Estimated by a model fitted to DFT

Within estimated HSE06, Ti migration by the vacancy mechanism in ZnO [P63mc] (wurtzite, on Zn's site, paired with a vacancy of Zn, charge 0) is found to have a migration barrier of 1.56 eV.
Within ML-predicted r2SCAN, the F_Se–V_Se complex with charge +1 in ZnSe (zinc-blende) is found to have an energy barrier for diffusion (excluding formation) of 2.16 eV.
Within ML-estimated HSE06, S interstitial with charge -2 in GaP [F-43m] (zinc-blende) is found to have a migration barrier of 1.19 eV.
Pd in interstitial configuration in the 0 charge state in rutile TiO2 was studied in ML-estimated HSE06, where its migration barrier equals 0.62 eV.
Vacancy-mediated C diffusion in InP [F-43m] (zinc-blende, on P's site, paired with a vacancy of P, charge +2) was studied in ML-r2SCAN, where its kinetic barrier to long-range diffusion equals 2.22 eV.
Within ML-estimated r2SCAN, Cl migration by the interstitial mechanism in Y2O3 [Ia-3] (bixbyite, charge +1) is found to have a migration enthalpy of 1.63 eV.
Within surrogate HSE06, diffusing Se interstitials carrying total charge -2 in HfZrO4 (ordered ferroelectric) is found to have a migration enthalpy of 1.14 eV.
Sr migration by the interstitial mechanism in SiC [P63mc] (4H, charge +2) was studied in surrogate r2SCAN, where its hopping barrier for long-range diffusion equals 2.13 eV.
Br in interstitial configuration [-1] in rhombohedral LiTaO3 was studied in surrogate r2SCAN, where its migration enthalpy equals 1.14 eV.
Within ML-HSE06, interstitially diffusing Co [0] in LaAlO3 (rhombohedral) is found to have a diffusion barrier of 1.51 eV.
Interstitial B atoms [-1] in GeO2 [P3121] (α-quartz) was studied in ML-r2SCAN, where its hopping barrier for long-range diffusion equals 2.18 eV.
Within ML-estimated DFT (r2SCAN), interstitial vanadium diffusion in β-gallium oxide [C2/m, no. 12] (+1 charge state) is found to have a migration barrier of 0.83 eV.
Interstitially diffusing Mo, q = +2 in SnO [P4/nmm] (tetragonal) was studied in estimated r2SCAN, where its kinetic barrier to long-range diffusion equals 0.99 eV.
Sb interstitial in charge state +3 in Si [Fd-3m] (diamond-cubic) was studied in ML-estimated HSE06, where its rate-limiting migration barrier equals 1.5 eV.
Within ML-r2SCAN, Pd migration by the interstitial mechanism in InGaAs2 [P-4m2] (ordered zinc-blende, charge +2) is found to have an energy barrier for diffusion (excluding formation) of 0.5 eV.
Within estimated r2SCAN, P migration by the vacancy mechanism in Cu [Fm-3m] (fcc, on Cu's site, paired with a vacancy of Cu) is found to have an energy barrier for diffusion (excluding formation) of 0.88 eV.